Estimated by a model fitted to DFT

{"compound": "4H-SiC", "system": "0 state of C-site Sr with an adjacent C vacancy", "method": "ML-estimated HSE06", "rate-limiting migration barrier [eV]": 4.67}
{"compound": "polar orthorhombic HfO2", "system": "W-on-Hf substitution next to an empty Hf lattice site", "method": "ML-estimated HSE06", "remark": "shallow levels aren't counted", "-2/-3 charge-state transition energy above the VBM [eV]": 3.92}